## Cu3Au(111)/titanium monosilicide (110) interface
ML-r2SCAN+rVV10 results
remark: this method failed a lab check
work of separation: 2.66 J/m^2

## CuAu(101)/molybdenum monoboride (110) interface
ML-r2SCAN+rVV10 results
remark: this method failed a lab check
work of separation: 2.86 J/m^2

## monoclinic KBaFeWO5F (space group No. 5)
ML-r2SCAN+U results
estimated band-gap energy: 2.26 eV

## trigonal Sc4AlN5 (space group No. 156)
ML-r2SCAN meta-GGA results
estimated band-gap energy: 0.43 eV